According to ML-r2SCAN+rVV10 with HSE06 band edges, tetragonal Pb$_{2}$ZrTiO$_{6}$ (110) [perovskite (100)]/cubic RbCl (100) has a valence offset (film less substrate) of 1.67 eV.

At the ML-DFT (r2SCAN) level, Ca$_{6}$Pr$_{3}$Mg$_{2}$P$_{3}$O$_{20}$ (Cc, #9) (remark: without LO-TO splitting) shows a top optical phonon of 989 cm-1.